Surrogate-model predictions

A carbon atom at an interstitial site beside a Li_Ga substitution in hexagonal GaN was studied in surrogate HSE06 (remark: shallow levels aren't counted), where its ε(+1/0) referenced to the valence band edge equals 0.97 eV. Within ML-estimated HSE06, Si on Ti's site next to interstitial F in rutile TiO2 (remark: shallow levels aren't counted) is found to have a position of the +1/0 level above the VBM of 0.57 eV. Within ML-estimated HSE06, a V_Al vacancy beside Ge substituting for Al in θ-Al2O3 (remark: shallow levels aren't counted) is found to have a ε(-2/-4) referenced to the valence band edge of 6.4 eV. Within ML-HSE06, an extra C atom between lattice sites as a nearest neighbour of Se on the O sublattice in hexagonal La2O3 (remark: shallow levels aren't counted) is found to have a thermodynamic charge transition level (+2/0) from the valence band of 3.02 eV. Within ML-predicted HSE06, Be on Si's site next to interstitial O in alpha-quartz SiO2 (P3221) (remark: shallow levels aren't counted) is found to have a +2/+1 level relative to the VBM of 0.22 eV. Within ML-estimated HSE06, a nearest-neighbor pair of O at an As site and F substituting for As in zinc-blende GaAs (remark: shallow levels aren't counted) is found to have a transition level above valence band (+3/+1) of 0.28 eV. The Na_La-Al_i pair in rhombohedral LaAlO3 was studied in ML-HSE06 (remark: shallow levels aren't counted), where its ε(+2/+1) referenced to the valence band edge equals 0.03 eV. A V_Hf vacancy beside substitutional Cd on the Zr sublattice in Hf0.5Zr0.5O2 in hafnia's polar orthorhombic form, with Hf and Zr in alternate (001) planes was studied in surrogate HSE06 (remark: shallow levels aren't counted), where its thermodynamic charge transition level (0/-1) from the valence band equals 1.25 eV. The Ag_Ga-F_i complex in cubic GaP was studied in ML-HSE06 (remark: shallow levels aren't counted), where its E(+1/0) − E_VBM equals 0.03 eV. Substitutional germanium on the strontium sublattice next to interstitial chromium in antiferrodistortive SrTiO3 was studied in ML-estimated HSE06 (remark: shallow levels aren't counted), where its E(0/-1) − E_VBM equals 3.21 eV. Zr on Ge's site next to a vacancy of Ge in rutile GeO2 (P42/mnm) was studied in ML-estimated HSE06 (remark: shallow levels aren't counted), where its -3/-4 thermodynamic level (from VBM) equals 2.1 eV. The Sn-on-Zn substitution next to the Ca_Zn substitutional defect in wurtzite ZnO was studied in ML-predicted HSE06 (remark: shallow levels aren't counted), where its thermodynamic charge transition level (+2/+1) from the valence band equals 2.37 eV.